ML estimates for known or invented materials (not first-principles results):

[ML-hybrid DFT (HSE06)] Al4Ca3O9 [P-1]: electronic permittivity = 2.68
[ML-DFT (r2SCAN)] Ga2O5Se [Pbcm]: electronic permittivity by r2SCAN = 3.70
[ML-r2SCANh] SnMg3CaN4 [Cm]: electronic permittivity = 5.24
[ML-r2SCAN and r2SCAN+rVV10] BaSiS3 [Pnma]: electronic permittivity = 4.55
[ML-hybrid DFT (HSE06)] MgSr3As2O9 [P-3m1]: electronic permittivity = 3.71
[ML-r2SCAN and r2SCAN+rVV10] Ga8Te7P8Se24S [P1]: electronic permittivity = 7.78
[ML-HSE06, on the structure from r2SCAN+rVV10] Sn4Si2Se3S5 [P1]: electronic permittivity in HSE06 = 7.79
[ML-r2SCAN and r2SCAN+rVV10] Mg4Te3O [P-4m2]: electronic permittivity = 5.06
[ML-hybrid DFT (HSE06)] ZrPbSr2O6 [P21/c]: electronic permittivity = 4.29
[ML-r2SCAN+U and HSE06] CdFeBP2O8(OH)2 [C2/c]: electronic permittivity = 3.01
[ML-DFT (r2SCAN)] Ca4GeSi [R-3m]: electronic permittivity by r2SCAN = 10.3
[ML-DFT (r2SCAN)] Ga2Si2O7 [C2/m]: electronic permittivity by r2SCAN = 3.21